We used a machine-learned model to estimate what the named method would give for every value below; these are not calculations or measurements. Some random noise has been added.

Within the ML-predicted DFT-r2SCAN approximation, the interfacial segregation energy for Sb at a site normally held by Ge where hafnium oxide meets germanium(001) (remark: an idealized interface; a learned potential made the glass) takes the value -0.4 eV.
Checked the ML-predicted DFT-r2SCAN segregation energy (minimum dopant energy over interface sites minus its energy within the semiconductor) for the Pd_i defect placed at the PdGa-on-silicon(110) interface (remark: an idealized interface) and got -1.7 eV.
What does ML-predicted DFT-r2SCAN give for the dopant segregation energy of an extra Ta atom between lattice sites at the interface of germanium(001) with an overlayer of Y2Au (relaxed from COD 2018284) (remark: an idealized interface)? -2.63 eV.
The best-site segregation energy (interface minus semiconductor interior) for an extra Al atom between lattice sites at the boundary between germanium(110) and a film of osmium (remark: an idealized interface), according to ML-predicted DFT-r2SCAN, is -2.77 eV.
Our ML-predicted DFT-r2SCAN estimate of the solute segregation energy (energy with the dopant at its preferred interface site less that with it in the semiconductor) for an interface between ytterbium (fcc) and SiGe(001) containing substitutional Zn (remark: an idealized interface) is about -2.46 eV.
ML-predicted DFT-r2SCAN segregation energy (minimum dopant energy over interface sites minus its energy within the semiconductor) for the N interstitial at the triiron silicide/SiGe(110) interface (remark: an idealized interface): -1.6 eV.
Based on ML-predicted DFT-r2SCAN, the interface segregation energy for a single Cu interstitial where YIn3 meets germanium(111) (remark: an idealized interface) is estimated at about -1.11 eV.
For the interfacial dopant segregation energy of an interface between rhodium and silicon(001) containing Sn occupying one Si site (remark: an idealized interface), ML-predicted DFT-r2SCAN yields -0.4 eV.
ML-predicted DFT-r2SCAN segregation energy (best interface site versus semiconductor bulk, negative values favour pile-up) for one Li atom in an interstitial position at the junction of Cu2As and silicon(001) (remark: an idealized interface): -0.46 eV.
Applied to a single S atom replacing Si placed at the MgPd (relaxed from COD 1538006)-on-silicon(111) interface (remark: an idealized interface), ML-predicted DFT-r2SCAN gives the minimum segregation energy (interface minus semiconductor interior, at the most favourable site) as about -1.93 eV.
Using ML-predicted DFT-r2SCAN, we find that the segregation energy (best interface site versus semiconductor bulk, negative values favour pile-up) for the Ga-on-Si substitution at the buried interface of Hf3Ge2 (U3Si2 type)-covered silicon(001) (remark: an idealized interface) is -1.2 eV.
At the ML-predicted DFT-r2SCAN level, the solute segregation energy (energy with the dopant at its preferred interface site less that with it in the semiconductor) for substitutional C at the interface between rhodium silicide and silicon(110) (remark: an idealized interface) is about 0.3 eV.
